Output of a DFT surrogate for real and hypothetical materials

K0.5Ag0.5Ta0.5Nb0.5O3/Ba0.5Pb0.5SnO3 on LaInO3(001) by an ML model of a dielectric-dependent hybrid + SOC (remark: this method failed a lab check) → barrier height for electrons going from K0.5Ag0.5Ta0.5Nb0.5O3 to Ba0.5Pb0.5SnO3 -0.25 eV